The numbers that follow are not calculations or measurements: all are machine-learned estimates of what the specified method would give. Some random noise has been added.

Using ML-estimated HSE06, we find that the binding energy (separated minus paired, all defects neutral) for B occupying one Ge site next to Au substituting for Ge in SiGe, ordered as zinc blende (the real alloy is random) is 0.1 eV.
The defect-defect binding energy obtained with ML-estimated HSE06 for interstitial Mo in the first coordination shell of the Pd_i defect in silicon (remark: all defects neutral) is about 0.8 eV.
Note that the ML-estimated HSE06 interstitial trapping energy (energy before capture minus energy after, neutral charge states throughout) for the Hf interstitial bound to a complex of one vacancy and two Te on adjoining lattice sites in Si (Fd-3m) is 2.3 eV.
Our ML-estimated HSE06 estimate of the association energy (energy released on pairing, with all species neutral) for the nearest-neighbour configuration of the Ni interstitial and a single Co interstitial in Si is 1.00 eV.
As for the complex formed when an interstitial Nb atom joins a vacancy decorated with one B on adjacent substitutional sites in Ge, the capture energy (drop in energy on adding one neutral interstitial to the neutral cluster) with ML-estimated HSE06 comes out at 3.7 eV.
[ML-estimated HSE06] The total binding energy (fully separated minus clustered, neutral charge states throughout) for a complex of one vacancy and two In on adjoining lattice sites in germanium is about 2.4 eV.
For a system consisting of the nearest-neighbour pair of Pd substituting for Si and substitutional Ba on the Si site in Si (Fd-3m), the ML-estimated HSE06 pairing energy (isolated neutral defects minus neutral pair, positive if bound) is about 1.7 eV.
If you need the association energy (energy released on pairing, with all species neutral) for SiGe, ordered as zinc blende (the real alloy is random) containing Zr substituting for Ge and the Al-on-Si substitution as nearest neighbours, ML-estimated HSE06 gives 0.37 eV.
For the pair dissociation energy (energy needed to split the neutral pair into isolated neutral defects) of As occupying one Si site as a nearest neighbour of the Br_Ge substitutional defect in SiGe, ML-estimated HSE06 yields 1.8 eV.
The ML-estimated HSE06 data give the neutral complex binding energy for the W_Ge substitutional defect and Pt occupying one Ge site side by side in SiGe (F-43m) as 0.76 eV.
What does ML-estimated HSE06 give for the pairwise binding energy of the nearest-neighbour pair of a single Re atom replacing Ge and one Li atom in an interstitial position in Ge (Fd-3m) (remark: all defects neutral)? about 1.4 eV.
In the ML-estimated HSE06 description of the first-neighbour pair formed by the Si vacancy and Bi at a site normally held by Ge in SiGe (remark: all defects neutral), the defect-defect binding energy is 2.2 eV.
The ML-estimated HSE06 data give the total vacancy-dopant binding energy for a vacant site bordered by two Be and one P in substitutional positions in Ge (remark: all defects neutral) as about 2.7 eV.
Result for a single Mo atom replacing Ge immediately neighbouring the S_Ge substitutional defect in germanium, ML-estimated HSE06 level, binding energy (energy released when two neutral defects form a neutral pair): about 2.0 eV.
Property: defect-pair binding energy; system: a pair of adjacent defects in SiGe (F-43m) comprising N substituting for Si and one Bi atom in place of a host Si atom (remark: all defects neutral); ML-estimated HSE06 value: about 0.6 eV.
Next is a complex of substitutional Sn on the Ge site and one Ni atom in an interstitial position at nearest-neighbour separation in SiGe, ordered as zinc blende (the real alloy is random), where ML-estimated HSE06 puts the neutral-pair binding energy at about 0.0 eV.
The ML-estimated HSE06 data give the binding energy (energy released when two neutral defects form a neutral pair) for a complex of one Al atom in an interstitial position and the Pt-on-Ge substitution at nearest-neighbour separation in SiGe as about 2.64 eV.
